Values estimated by a neural network for real and hypothetical materials (not calculations):

[ML-r2SCAN+rVV10] YGe3(001) [Cmcm] on top of Ca2SnO4(101) [Pbam] (remark: this method failed a lab check): separation work = 1.36 J/m²
[ML-r2SCAN+rVV10] InP(110) [F-43m] on top of CuInTe2(110) [I-42d] (remark: this method failed a lab check): separation work = 1.19 J/m²
[ML-r2SCAN+rVV10] ZrRh3(111) [Pm-3m] on top of InP(111)B [F-43m] (remark: this method failed a lab check): separation work = 3.28 J/m²
[ML-r2SCAN+rVV10] CaAg(010) [Cmcm] on top of RbNdSe2(10-14) [R-3m] (remark: this method failed a lab check): separation work = 0.64 J/m²
[ML-r2SCAN+rVV10] ThOTe(001) [P4/nmm] on top of ScPd3(100) [Pm-3m], coincidence cell 2 (remark: this method failed a lab check): separation work = 1.69 J/m²
[ML-r2SCAN+rVV10] WC(11-20) [P-6m2] on top of Pd3Te2(110) [Cmcm] (remark: this method failed a lab check): separation work = 2.93 J/m²
[ML-r2SCAN+rVV10] AlAsO4(0001) [P3121] on top of CaTiO3(010) [Pnma] (remark: this method failed a lab check): separation work = 1.67 J/m²
[ML-r2SCAN+rVV10] GaAs(110) [F-43m] on top of C(0001) [P63/mmc] (remark: this method failed a lab check): separation work = 0.27 J/m²